Within ML-HSE06, the Na₂AlBO₄ (1 2 0) surface (I4̄) (from the bulk band edges) is found to have an ionization energy of 6.6 eV. Mg vacancy migration in Mg₅Nb₄O₁₅ (P3̄c1) (ion charge: 2, path: the easiest) was studied in ML-HSE06 on a learned potential's paths, where its activation energy for migration equals 1.2 eV.